Output of a DFT surrogate for real and hypothetical materials (not calculations):

1. BiPdTi2 [P4mm]: ML-r2SCAN unscreened plasma frequency 3.41 eV
2. a-Si0.9Zr0.1O0.918N0.721: ML-r2SCAN with HSE06's shift (remark: a learned potential made the glass; this method failed a lab check) predicted optical band gap Eg from the Tauc plot 3.95 eV
3. AsK3Se3 [P213]: ML-HSE06+D3 predicted bandgap 3.07 eV
4. MoCu electrode on a-HfSiO4: ML-r2SCAN (remark: a learned potential made the glass) work of separation with slabs frozen at the interface geometry 0.97 J/m²